According to ML-r²SCAN, the ZnSe(001)/Sc5Si3 interface has an interfacial energy of -0.80 J m⁻². At the ML model of a learned potential level, non-crystalline silicon yttrium aluminum titanium oxide (Y/(Si+Y+Al+Ti) = 0.31, Al/(Si+Y+Al+Ti) = 0.21, Ti/(Si+Y+Al+Ti) = 0.13) shows a mass density of 3.56 g/cm3. At the ML-DD-RSH-CAM with spin-orbit coupling level, rhombohedral K3HfGaW3O14 (#166) shows an estimated energy band gap of 6.73 eV. At the ML-r²SCAN level, Sr and Ga on each other's sites in Sr3Ga4 (Immm) (charge: 0) shows a defect formation energy E_form of a closely spaced antisite pair of 2.73 eV. According to ML-r2SCAN+rVV10, monoclinic CeCdCl6 (#12) has a bulk modulus B0 of 20.1 GPa. At the ML-r2SCAN+U level, monoclinic C12H13N3O4 (#9) shows an E_f of -0.24 eV per atom. At the ML-r2SCAN+rVV10 level, CrSiV2O6 (P1) shows a bulk modulus B0 of 235 GPa. According to ML-r2SCAN+rVV10, the monoclinic LiCa3Sn3(310) surface (#8) has a surface formation energy of 0.78 J m⁻². According to ML-r2SCAN+rVV10, two-layer MoCoTeO6 (remark: this method failed a lab check) has a separation energy per unit area of 0.543 J m⁻². According to ML-r2SCAN+rVV10, amorphous Al48Ga38Zn14 oxide (remark: a learned potential made the glass) has a mass density of 4.23 g/cm3. At the ML-r2SCAN+rVV10 level, orthorhombic Li2Tl6B2S9 (#63) shows a bulk modulus B0 of 26.3 GPa. At the ML-GGA-PBEsol level, the rhombohedral Sc3Ag2Zn7(10-14) surface (#166) shows a surface formation energy of 1.44 J m⁻². According to an ML model of a dielectric-dependent hybrid + SOC, Sr0.5Pb0.5Zr0.25Ge0.75O3/Ba0.5Sr0.5Zr0.25Ti0.75O3 on SrTiO3(001) (remark: this method failed a lab check) has a barrier height for holes going from the first layer to the second layer of 0.71 eV. At the ML-r²SCAN level, orthorhombic Ba2MgV2O8 (#29) shows a me* of 10.2 mₑ. At the ML-HSE level, the tetragonal CdAl2GeAs4(001) surface (#121) (from the bulk band edges) shows an ionisation energy of 5.45 eV. At the ML-r2SCAN+rVV10 level, the (210) surface of Th2InCo3Pd (P4/mmm) shows a surface formation energy of 1.60 J m⁻².